{"formula": "monoclinic NH4(HF)7F", "sg": "P21/c", "xc": "ML-r2SCAN+rVV10", "predicted lowest direct bandgap including spin-orbit interaction [eV]": 8.07}
{"formula": "tetragonal CuGaAl2As2S2", "sg": "P-4m2", "xc": "ML-r²SCAN", "predicted lowest direct bandgap including spin-orbit interaction [eV]": 1.22}